Calculated results with some random noise added

Task: estimate the approximate HSE result for the Zn-Hf pair (Zn_Ga–Hf_Ga) in monoclinic Ga2O3.
Answer: transition level below conduction band (+1/0) 3.76 eV

Task: estimate the approximate HSE result for the S-B pair (S_C–B_C) in 4H-SiC.
Answer: transition level below conduction band (+1/0) 0.17 eV

Q: What does approximate HSE give for the W-Sr pair (W_Hf–Sr_Hf) in ordered Hf0.5Zr0.5O2 (Pc) (long-range-ordered alloy) (remark: the host may rearrange around Sr_Hf–W_Hf(+2))?
A: The transition level below conduction band (+2/0) is 4.33 eV.